Predictions of a model fitted to DFT (not calculations).

compound  functional  remark  valence-band edge of the first layer above that of the second layer [eV]
GaSb–Al0.125Ga0.875As0.6875Sb0.3125 heterointerface, coherently strained to (001)-oriented In0.1875Al0.8125P  ML-HSE06 with spin–orbit coupling  this method failed a lab check  0.76
In0.1875Al0.6875Ga0.125N/Al0.125Ga0.875N on Al0.375Ga0.625N(10−10)  ML-HSE06 with spin–orbit coupling  this method failed a lab check  -0.21